Rough figures, taken from calculations and perturbed at random.

Note on Mn_Ga or Mn_In at the In0.25Ga0.75N/GaN(0001) interface (sheet concentration of 2.85×10¹⁴ atoms/cm²) (remark: a nearly equal site gives another shift): band offset shift (In0.25Ga0.75N − GaN) with approximate r2SCAN meta-GGA is about 0.1 eV.
With exchange and correlation described by approximate HSE06+SOC, the hole barrier from the first layer into the second layer for the interface of GaSb with InAs, pseudomorphic on In0.0625Al0.9375Sb(001) is about 0.5 eV.
Entry for Sb_As or Sb_P at the In0.5Ga0.5P/GaAs(001) interface (sheet concentration of 1.56×10¹⁴ atoms/cm²): approximate r2SCAN meta-GGA band offset shift (In0.5Ga0.5P − GaAs) = about 0.0 eV.
In approximate r2SCAN+rVV10 with HSE06 band edges, the hole barrier from the bottom layer into the top layer associated with MoSTe on WSTe (remark: this method failed a lab check: barrier for holes) is 0.1 eV.
In approximate r2SCAN meta-GGA, the bulk-to-interface segregation energy ΔE_seg (GaAs bulk reference) associated with N in place of As at the interface of In0.25Ga0.75As on GaAs(001) (1.56×10¹⁴ per cm²) is about -0.17 eV.
The approximate r2SCAN meta-GGA functional places the migration barrier along [0 0 1] for diffusion of Ti-site W via Ti vacancies in rutile TiO2 (-2 charge state) at about 2.50 eV.
Approximate HSE06 hybrid DFT | O diffusing interstitially in zinc-blende BAs (neutral) | migration energy (Em) for three-dimensional transport | 2.2 eV
[approximate HSE06 hybrid DFT] The binding energy for EF at midgap (positive means attraction) for Be on the Ga site adjacent to a Ga self-interstitial in monoclinic Ga2O3 (remark: Be_Ga–Ga_i(+2) has rearranged away from the named sites) is 3.6 eV.
Checked the approximate HSE06 hybrid DFT binding energy for neutral pair from neutral constituents (positive means attraction) for C on O's site next to Si on Hf's site in HfZrO4 (Pc, an ordered alloy) and got 2.56 eV.
In approximate r2SCAN+rVV10 with HSE06 band edges, the electron barrier from the substrate into the film associated with the P63mc CdSe(10-10)/P21/m V2O5(001) heterointerface is 0.47 eV.
The binding energy for neutral pair from neutral constituents (positive means attraction) that approximate HSE06 hybrid DFT assigns to P on the Ge site adjacent to an O vacancy defect in α-quartz GeO2 (remark: P_Ge–v_O(0) is lower with its parts further apart) is about -0.1 eV.
For a system consisting of N substituting for Ge or Si at the interface of Ge grown on Si0.25Ge0.75(001) (sheet concentration of 1.59×10¹⁴ atoms/cm²) (remark: another sort of site lies lower; the alloy is an ordered stand-in), the approximate r2SCAN meta-GGA bulk-to-interface segregation energy ΔE_seg (Si0.25Ge0.75 bulk reference) is -0.1 eV.
